Surrogate-model predictions

According to ML-r²SCAN+rVV10, Fm-3m NdS(100) on I41/amd BaCu2O2(001) (remark: this method failed a lab check: work of separation) has an ideal work of separation (W_sep) of 1.72 J/m². According to ML-r²SCAN+rVV10, the hexagonal Cd(0001)/monoclinic BiVO4(110) interface (remark: this method failed a lab check: work of separation) has an ideal work of separation (W_sep) of 0.6 J/m².